formula	symmetry	case	theory	remark	result
orthorhombic MgScInS4	Imma, no. 74	-	ML-DFT-r2SCAN	-	static k value 12.6
AgSbSe2	P4/mmm	-	ML-DFT-HSE06	-	estimated VBM–CBM gap 0.00 eV
magnesium germanium phosphide (100) [I-42d] on bismuth tantalate (010) [Pnna]	-	-	ML-r²SCAN+rVV10 with HSE06 band edges	-	VBM of MgGeP2 relative to BiTaO4 2.06 eV
trigonal AlV2Si4N9	P3m1, no. 156	neutral Va_N, N-rich conditions	ML-DFT-r2SCAN	-	formation energy 2.93 eV
BePd/silicon(100), with segregated As	-	-	ML-DFT-r2SCAN	-	interfacial energy σ 0.73 J m-2
hexagonal Mg2Cu3Pd	P6_3/mmc, no. 194	-	ML-r²SCAN, quasi-harmonic to first order	-	average linear CTE at 300 K (r2SCAN) 15.1 10⁻⁶/K
glassy Se0.78Sb0.1S0.07Si0.05	-	-	ML-r²SCAN+D3	a learned potential made the glass	formation energy -0.03 eV per atom
ZnGeAsP	Cc	As vacancy, in the growth that favours it most	ML-r²SCAN with HSE06 band edges	further charges may be stable	formation energy with the Fermi level at midgap 1.67 eV
orthorhombic CuTa2O6	Pbcn, no. 60	-	ML-r²SCAN+U	without LO-TO splitting	top zone-centre optical mode 908 cm⁻¹
Ba2Sr3Sb4	P21/c	-	ML-r²SCAN+rVV10	-	m_h* 0.83 m_e
monoclinic ZnPtF6	Pm, no. 6	-	ML-r²SCAN+U	without LO-TO splitting	top zone-centre optical mode 639 cm⁻¹
tetragonal Zr2ZnSiS2	P-4m2, no. 115	-	ML-DFT-r2SCAN	-	incompressibility 127 GPa
a-La0.8Hf0.2O1.6/single-layer tungsten disulfide stack	-	-	ML-r²SCAN with hybrid band edges	a learned potential made the glass; this method failed a lab check	conduction-band offset ΔE_c (barrier for electrons) 3.38 eV
LaLu3S6	C2/m	temperature: 300	ML-DFT-r2SCAN	-	isotropic average of the lattice thermal conductivity tensor at 300 K without isotopic disorder (phonon Boltzmann equation, r2SCAN meta-GGA) 4.2 W/m·K
zirconium silicon selenide–single-layer indium monoselenide interface	-	-	ML-r²SCAN+rVV10	-	rigid work of separation 0.28 J m-2
monoclinic Mg3Zr9C2N10 (001)	Cm, no. 8	-	ML-DFT-r2SCAN	-	work function 2.93 eV